Estimates for ideal, clean interfaces

film of La (001) on Ti-terminated Ti3AlC2 (0001) | surrogate r2SCAN+rVV10 (remark: this method has passed no lab check, and failed one on pairs that react) | separation work: 2.44 J/m^2
I4/m Ti5Se4(110) on P-3m1 SrMg2As2(10-11) | surrogate r2SCAN+rVV10 (remark: this method failed a lab check: work of separation) | ideal work of separation (W_sep): 0.69 J/m^2
Fm-3m AcH2 (111) on top of Pm-3m ScPd3 (110) | surrogate r2SCAN+rVV10 | ideal work of separation (W_sep): 2.63 J/m^2
P4/mmm PdHg (101) on top of Pnma Ca2Si (100) | surrogate r2SCAN+rVV10 (remark: this method failed a lab check: work of separation) | ideal work of separation (W_sep): 1.44 J/m^2
Pnma Co2Si (100) on top of Fm-3m SrO (100) | surrogate r2SCAN+rVV10 (remark: this method failed a lab check: work of separation) | ideal work of separation (W_sep): 1.93 J/m^2
film of AgMg (110) on KBr (001) | surrogate r2SCAN+rVV10 (remark: this method failed a lab check: a work of adhesion's change between two substrates) | separation work: 0.35 J/m^2
R-3m RbTbS2 (10-14) on top of P212121 As2O5 (100) | surrogate r2SCAN+rVV10 | ideal work of separation (W_sep): 1.26 J/m^2
Immm K2PtS2 (001) on top of Fm-3m HfO2 (111) | surrogate r2SCAN+rVV10 | ideal work of separation (W_sep): 0.41 J/m^2
film of Pt (001) on TiAl-terminated Ti3AlN (111) | surrogate r2SCAN+rVV10 (remark: this method has passed no lab check, and failed one on pairs that react) | separation work: 6.04 J/m^2
Pm-3m YB6 (111) on top of P42/ncm AuBr (001) | surrogate r2SCAN+rVV10 (remark: this method failed a lab check: work of separation) | ideal work of separation (W_sep): 0.44 J/m^2
P63/mmc Hf (0001) on top of F-43m TiCoSb (110) | surrogate r2SCAN+rVV10 (remark: this method failed a lab check: work of separation) | ideal work of separation (W_sep): 3.51 J/m^2
P63/mmc Zn (0001) on top of Fd-3m ZrMo2 (110) | surrogate r2SCAN+rVV10 | ideal work of separation (W_sep): 3.35 J/m^2
Pnnm PtO2 (010) on top of Fm-3m MnS (100) | surrogate r2SCAN+rVV10 | ideal work of separation (W_sep): 1.63 J/m^2
Pm-3m YbIn (110) on top of Im-3m W (110) | surrogate r2SCAN+rVV10 | ideal work of separation (W_sep): 3.04 J/m^2
I4/mmm TaNi2(112) on Cmcm VB(010) | surrogate r2SCAN+rVV10 | ideal work of separation (W_sep): 5.07 J/m^2
Be(0001) on MgGa2O4(001) (spinel structure) | surrogate r2SCAN+rVV10 (remark: this method failed a lab check: a work of adhesion's change between two substrates) | separation work: 0.64 J/m^2